| compound | space group | method | result |
|---|---|---|---|
| SrSb2O4 | C2/m | ML-r²SCAN+rVV10 shifted to the HSE06 gap | birefringence value (Δn) at λ = 589 nm 0.160 |
| Bi2ZnZr | I4/mmm | ML-r²SCAN+rVV10 | ε″ (interband, 5 eV) 9.3 |
| InAlMoCo | F-43m | ML-r²SCAN | cell volume per atom 15.2 Å^3/atom |
| PrTi9Zn3Si4 | P42/mnm | ML-r²SCAN | ε″ (interband, 2 eV) 20.8 |
| TiZrGe2S2 | P4mm | ML-r²SCAN+rVV10 | DOS at EF with SOC 0.167 per eV per atom |
| AsTa7O19 | P-6c2 | ML-r²SCAN shifted to the HSE06 gap | refractive index for 589 nm light polarised normal to the c axis 2.25 |
| CeCsO4 | P21/c | ML-r²SCAN | energy change from FM to the most stable non-FM ordering -2 meV per magnetic atom |
| Al6Mg4O13 | I-43m | ML-r²SCAN | maximum longitudinal piezoelectric voltage coefficient g33* 32 mV m/N |